Estimates, from a fitted model

# ML-estimated lattice part of the thermal conductivity [W/(m K)]
AuHoY = 2.9
OsIrSb6 = 3.8
AgHoSe<sub>2</sub> = 0.9
MnCuSn = 3.6
La2TiGe = 3.1
ErGeNi (P6<sub>3</sub>mc, #186) = 3.9
PtSb<sub>2</sub>Se<sub>6</sub> = 2.4
AuHoSb<sub>2</sub> = 1.9
AlNa<sub>6</sub>Sb<sub>3</sub> = 0.76
BiCoRu = 3.4
Ni<sub>0.98</sub>Ru<sub>0.02</sub>Sb<sub>2</sub> = 4.5
Zr0.85Sc0.15CoBi = 5.2
CeSSe = 2.6
CdP<sub>3</sub>Yb<sub>5</sub> (P6<sub>3</sub>/mcm, #193) = 2.4
Ba<sub>5</sub>Ga<sub>2</sub>Sb<sub>6</sub> (Pbam, #55) = 0.8
ZrFe<sub>0.91</sub>Rh<sub>0.09</sub>Sn = 4.5